README: all listed values are machine-learned estimates of what the stated method would give and should not be cited as calculations or measurements. Some random noise has been added.

The ML-predicted HSE06 hybrid DFT prediction for the pairing energy (positive means attraction) for neutral defects of the Y_Si–H_Ge center in zinc-blende Si0.5Ge0.5 (ordered mixed crystal) is about 3.3 eV.
[ML-predicted HSE06 hybrid DFT] The binding energy (positive if they attract) (between neutral defects) for O on Si's site next to P on Ge's site in zinc-blende SiGe (F-43m, an ordered alloy) is 1.40 eV.
The binding energy Eb for neutral defects (positive = bound) obtained with ML-predicted HSE06 hybrid DFT for a substitutional manganese dopant next to the aluminum interstitial (Mn_Ge–Al_i) in diamond-cubic germanium is about 2.4 eV.
With the ML-predicted HSE06 hybrid DFT functional, the binding energy Eb for neutral pair from neutral constituents (energy cost of separating the pair) for interstitial N next to interstitial S in zinc-blende SiGe (F-43m, an ordered alloy) works out to about 1.09 eV.
Evaluating the pair binding energy (positive means attraction) for neutral pair from neutral constituents for a pair made of Sn at the Si position and Li at the Ge position (Sn_{Si}–Li_{Ge}) in zinc-blende Si0.5Ge0.5 (an ordered alloy) with ML-predicted HSE06 hybrid DFT gives 1.2 eV.
Using ML-predicted HSE06 hybrid DFT, we find that the binding energy (positive if they attract) (between neutral defects) for a tin–tungsten defect pair (Sn(Ge)–W(i)) in zinc-blende Si0.5Ge0.5 (alloy with ordered site occupancy) is about 0.51 eV.
Based on ML-predicted HSE06 hybrid DFT, the association energy (neutral defects, positive if bound) for a hafnium–sodium defect pair (Hf_Si–Na_Ge) in zincblende SiGe (an ordered alloy) is estimated at 2.5 eV.
What does ML-predicted HSE06 hybrid DFT give for the binding energy Eb (positive = bound) for neutral defects of a Hf–Nb defect pair (Hf_Ge–Nb_Ge) in zinc-blende Si0.5Ge0.5 (ordered alloy)? 0.9 eV.
ML-predicted HSE06 hybrid DFT predicts the trap binding energy (last interstitial only, all species neutral, positive if trapped) for the H_i defect added to the dopant-decorated vacancy Be3V in diamond cubic Si (Fd-3m) to be about 3.0 eV.
In the case of Cl on Ge's site next to Mo on Ge's site in diamond-cubic Ge (Fd-3m), the pairing energy (neutral defects, isolated defects minus complex) from ML-predicted HSE06 hybrid DFT is 1.91 eV.
The binding energy (positive if they attract) (between neutral defects) that ML-predicted HSE06 hybrid DFT assigns to an In_Ge-As_Si pair in zinc-blende Si₀.₅Ge₀.₅ (ordered alloy) is about 1.8 eV.
Here the total cluster binding energy for a complex of one vacancy and two Ga and one Se on adjoining lattice sites in diamond cubic Si (Fd-3m) (remark: all defects neutral) is given by ML-predicted HSE06 hybrid DFT as 5.5 eV.
Result for the tantalum–fluorine complex (Ta(Si)–F(i)) in diamond cubic Si (#227), ML-predicted HSE06 hybrid DFT level, binding energy (positive if they attract) (between neutral defects): 2.38 eV.
For the binding energy of the complex for neutral defects (energy cost of separating the pair) of a copper interstitial defect paired with a palladium interstitial defect in Si-I, ML-predicted HSE06 hybrid DFT yields 0.5 eV.
